Output of a DFT surrogate for materials that may not exist (not simulated directly):

Cu$_3$Ge$_4$Ir$_2$SnY$_4$ (#12) | ML-r2SCAN meta-GGA | luminous transmittance of a 10 nm thick film: 26.8 %
BaGe$_2$MgPt (#119) | ML-r2SCAN meta-GGA | luminous transmittance of a 10 nm thick film: 29.5 %
ErPt2Si2 (I4/mmm) | ML-r2SCAN meta-GGA | luminous transmittance of a 10 nm thick film: 36.5 %
CuRh$_6$Ti$_5$ (#71) | ML-r2SCAN meta-GGA | luminous transmittance of a 10 nm thick film: 18.7 %
Ge$_4$TaV (#12) | ML-r2SCAN meta-GGA | luminous transmittance of a 10 nm thick film: 16.7 %
Ca6La2Ga16BOs3 (Cmm2) | ML-r2SCAN meta-GGA | luminous transmittance of a 10 nm thick film: 22.8 %
AgGaV$_4$ (#74) | ML-r2SCAN meta-GGA | luminous transmittance of a 10 nm thick film: 17.8 %
Sr3Mg4 (I4/mmm) | ML-r2SCAN meta-GGA | luminous transmittance of a 10 nm thick film: 41.3 %